ML-r2SCAN predicts that Zn3Cu6Sn4S13 in P1, No. 1 has a high-frequency dielectric constant of 10.1.
ML-r2SCAN with HSE06 band edges gives a film of CaSi on Ge(110) (remark: this method failed a lab check) an n-type SBH of 0.56 eV.
ML-r2SCAN+rVV10 with HSE06 band edges gives tetragonal Ba2ZrO4(001) covered by body-centered tetragonal In(101) (remark: this method failed a lab check) an n-type SBH of 1.21 eV.
ML-r2SCAN+rVV10 gives a KLi3SnTeSe3(210) slab in Pnma, No. 62 a specific surface energy of 0.38 J/m2.
ML-r2SCAN+rVV10 with HSE06 band edges gives P-3m1 Er2O2Se(0001) on Pnma LaScO3(001) (remark: 4f levels left out) a valence band lineup (Er2O2Se measured from LaScO3) of 2.14 eV.
ML-r2SCAN with HSE06 band edges gives a H interstitial defect in rhodium(III) oxide in Pbcn, No. 60 (optimal growth conditions for forming the defect) (remark: further charges may be stable) a formation energy with the Fermi level at midgap of 1.77 eV.
ML-r2SCAN with HSE06 band edges predicts that a H interstitial defect in RhAsPo in P2_13, No. 198 (remark: further charges may be stable) has a (+/0) level relative to the valence band maximum of 0.48 eV.
ML-r2SCAN gives the Al2O3/crystalline NbTaC2 interface, with 2 interfacial O atoms per nm² (remark: a learned potential made the glass; this method failed a lab check) an effective work function of 5.06 eV.
ML-r2SCAN predicts that SrNiRuP2 in I-4m2 has a modulus of rigidity (G) of 45.1 GPa.
ML-r2SCAN gives Au3Pt on amorphous HfSiO4 with 2 O/nm² between them (remark: a learned potential made the glass; this method failed a lab check) an effective work function of 5.98 eV.
ML-r2SCAN predicts that YMg3As3 in R-3 has a predicted electronic band gap of 1.34 eV.
ML-r2SCAN on a learned potential's paths predicts that N migration by the vacancy mechanism in HfZr2N4 in I-42d (charge: -3, path: the easiest) has a migration energy ΔEm of 1.37 eV.
ML-r2SCAN gives Y2AuGe2 in P4/mbm, No. 127 an ωp of 3.37 eV.
ML-r2SCAN predicts that a neutral Ag vacancy defect in AlZnAgP2S7 in R3m, No. 160 (Ag-rich) has a ΔEf of 0.93 eV.
ML-r2SCAN+rVV10 predicts that a neutral N vacancy defect in Sc2NbN3 in Immm, No. 71 (N-rich) has a ΔEf of 3.46 eV.
ML-r2SCAN+rVV10 predicts that BL In2S5 (remark: this method failed a lab check) has an ideal work of separation of 0.380 J/m2.
ML-r2SCAN+rVV10 predicts that amorphous Fe61La35Ba4 oxide (remark: a learned potential made the glass) has a mass per unit volume of 5.71 g/cc.
ML-r2SCAN predicts that BaLaHoGeTeO6 in Pbcm, No. 57 has an electronic part of the relative permittivity at the r²SCAN level of 4.74.
ML-HSE06 gives an InAl2Sb3(010) slab in Cc, No. 9 (from the bulk band edges) an ionisation energy of 5.08 eV.
ML-r2SCAN+rVV10 predicts that amorphous Y72Bi28 oxide (remark: a learned potential made the glass) has a modulus of elasticity in tension of 83 GPa.
ML-r2SCAN predicts that Li6MgO4 in P4_2/nmc, No. 137 has a static dielectric constant ε0 of 7.9.
ML-r2SCAN predicts that an YFe4Al(110) slab in F-43m, No. 216 has a specific surface energy of 1.66 J/m2.
ML-r2SCAN+rVV10 predicts that a-Ge19.8Al16.2O64 (remark: a learned potential made the glass) has a mass per unit volume of 3.80 g/cc.
ML-r2SCAN gives Ti and W on each other's sites in TiW7 in R-3m (charge: 0) a formation energy of a close antisite pair of -0.08 eV.
ML-r2SCAN predicts that the (102) surface of Ga10Ge3C2S5 in P-1 (from the bulk band edges) has an ionisation energy of 5.13 eV.
ML-r2SCAN predicts that KLiY2F8 in Cmcm has an effective mass of electrons of 0.75 m0.
an ML model of a learned potential gives a-SiAsTeSe (atomic ratio Si:As:Te:Se = 16:28:27:29) a density (d) of 4.20 g/cc.
ML-r2SCAN+rVV10 gives a-GeAsSb (atomic ratio Ge:As:Sb = 46:42:12) (remark: a learned potential made the glass) an energy of formation of 0.11 eV/atom.
ML-r2SCAN+rVV10 with HSE06 band edges gives Cd on Zn's site in MgCdZn2O4 in I-42m (in the growth that favours it most) (remark: further charges may be stable) a formation energy with the Fermi level at midgap of 0.30 eV.
ML-r2SCAN predicts that the HfO2/crystalline Ta3YN4 interface (remark: a learned potential made the glass; this method failed a lab check) has an effective work function of 3.72 eV.
ML-r2SCAN gives NbC on In2AsP(001) a specific interfacial energy of 0.75 J/m2.
ML-r2SCAN predicts that amorphous Ti43Al41Ge16 oxide (remark: a learned potential made the glass) has a dielectric constant κ (static) of 14.7.